# Machine-learning estimates for real and hypothetical materials (not simulated directly)

With ML-r2SCAN, we obtain for Tc at infinite dilution in Re in P63/mmc a solution energy relative to the elemental solute of -0.11 eV.
Calculations on Si at infinite dilution in Zn in Fm-3m with ML-r2SCAN yield a solution energy relative to the elemental solute of 0.87 eV.
With ML-r2SCAN, we obtain for a dilute Si solute in Ag in P63/mmc a solution energy relative to the elemental solute of 0.79 eV.
Calculations on a dilute Fe solute in Sn in I41/amd with ML-r2SCAN yield a solution energy relative to the elemental solute of 1.41 eV.